# Predictions of a model fitted to DFT for known or invented materials (not first-principles results)

We ran ML-DFT (r2SCAN) on LaSeF (space group P-6m2) and found that its maximum harvesting FOM (e31,f)²/(ε_0ε_r) is 8.18 GPa. When VPuO5 (space group Cm) is calculated with ML-r²SCAN+U+rVV10 and HSE06, the maximum harvesting FOM (e31,f)²/(ε_0ε_r) is 5.15 GPa.